formula, space group, case, functional, remark, result
amorphous 38.9Nb₂O₅–61.1SiO₂ (mol%), -, -, ML-r2SCAN with HSE06's shift, a learned potential made the glass; this method failed a lab check, estimated Tauc gap 4.5 eV
Mg₂YSbO₆, "R3̄, #148", -, ML-DD-r2SCANH with spin-orbit coupling, -, estimated band gap 7.2 eV
EuPtGa₂, "Cmcm, #63", (112) face, ML-DFT-r2SCAN, -, work function 3.7 eV
ZnCr₂O₄(100) on ScN(100), -, -, ML-r2SCAN+rVV10 with HSE06 band edges, -, valence offset (film less substrate) -1.8 eV
CsBi₃Te₂I₆, "R3̄m, #166", (0001) face, ML-r2SCAN+rVV10, -, ionization energy 5.6 eV
ordered Ti₀.₅Zr₀.₅V, "P4₂/mmc, #131", -, "ML-r2SCAN, from the Fermi surface", -, mean plasma frequency 2.2 eV
In0.5Ga0.5P/In0.5Al0.1875Ga0.3125P on Si0.78125Ge0.21875(001), -, -, ML-HSE06 with spin–orbit coupling, this method failed a lab check, electron barrier from the first layer into the second 0.1 eV
chalcopyrite CdSiP₂, -, "Cd-site In, defect formation energy minimized over growth conditions", ML-r2SCAN with HSE06 band edges, further charges may be stable, formation energy with Fermi level in mid gap 0.1 eV
InAs/In0.8125Ga0.1875As on In0.5Ga0.5As(110), -, -, ML-HSE06 with spin–orbit coupling, this method failed a lab check, electron barrier from the first layer into the second 0.0 eV
Cu₂CdGeS₄, "Pna2₁, #33", "(210) face, from the bulk band edges", ML-DFT-r2SCAN, -, ionization energy 5.3 eV
Fe₇₆B₂₀P₄ metallic glass, -, -, ML-DFT-r2SCAN, a learned potential made the glass, density 7.2 g/cm³
LaZn₃N₃, "P6₃/mmc, #194", -, ML-DFT-r2SCAN, -, estimated band gap 0.9 eV
Sr2Rh3NaSn4, P-4m2, -, ML-DFT-r2SCAN, -, estimated band gap 0.0 eV
amorphous 58HfO₂–18.3Al₂O₃–23.7TiO₂ (mol%), -, -, ML-DFT-r2SCAN, a learned potential made the glass, static dielectric constant 17
Sr₄Hg₆As₃Se₈Br₇, "R3m, #160", -, ML-r2SCAN+rVV10, -, electron effective mass 0.6 electron masses
Rb3Sr7Cd2Cl21, R3, -, ML-r2SCAN+rVV10, -, formation energy -2.5 eV per atom
Y₂Mn₃Al₉, "Cmcm, #63", (111) face, ML-DFT-r2SCAN, -, surface energy 1.5 J/m²
HfTeSe, "C2/m, #12", -, ML-r2SCAN+rVV10, -, plasma frequency 0.8 eV
NiPdSi, P4/nmm, -, ML-DFT-r2SCAN, -, phonon-limited resistivity at 300 K 12 μΩ cm
a-Sb₄₁Ge₂₉Se₃₀, -, -, ML-r2SCAN with HSE06's shift, a learned potential made the glass; this method failed a lab check, estimated Tauc gap 0.3 eV
Li₂SrSnS₄, "I4̄2m, #121", "(001) face, from the bulk band edges", ML-r2SCAN+rVV10, -, ionization energy 5.4 eV
Cd₂Ge₂AsP₃, "C2, #5", H at an interstitial site, "an ML model of the study of a defect (r2SCAN, against HSE06's band edges)", further charges may be stable, "defect's formation energy in mid-gap, under the growth that favours it 1.3 eV"
V₂MoO₈, "P3̄m1, #164", (011̄1) face, ML-r2SCAN+D4, -, ionization energy 8.6 eV
a-As₈Se₇₂Te₂₀, -, -, ML-r2SCAN+rVV10, a learned potential made the glass, formation energy 0.1 eV/atom
LiBeTiF₇, "P2₁3, #198", -, ML-r2SCAN+U, -, electron effective mass 42 electron masses
Y₄Al₂Zn₃Co₂Ag, "I4̄c2, #120", -, ML-DFT-r2SCAN, -, formation energy -0.3 eV per atom
amorphous Si51B30Ca15Al4 oxide, -, -, ML-r2SCAN+rVV10, a learned potential made the glass, Young's modulus 55 GPa
CaCr₂O₄, "I4₁/amd, #141", -, "ML-r2SCAN+U, with HSE06's ε∞", -, static dielectric constant 10
NaSr2MgRe2O9, P4/mmm, "neutral O vacancy, O-rich", ML-DFT-r2SCAN, -, formation energy 4.7 eV
"GaAsSb (Sb fraction 0.5625)/In₀.₁₈₇₅Al₀.₈₁₂₅As₀.₅₆₂₅Sb₀.₄₃₇₅, (110) orientation, at the in-plane lattice constant of GaAs", -, -, ML-HSE06 with spin–orbit coupling, this method failed a lab check, electron barrier from the first layer into the second -0.1 eV
Mn₁₆Si₄Sn₄IBr₇O₂₈, "P1̄, #2", -, ML-DFT-HSE06, -, electronic permittivity 3.7
NbAu electrode on a-HfO₂, -, -, ML-DFT-r2SCAN, a learned potential made the glass; this method failed a lab check, effective work function 4.2 eV